Within ML-r2SCAN+rVV10, ZnAl2S2Se2 [P1] (at 300 K) is found to have a median mean free path of heat-carrying phonons of 149 nm.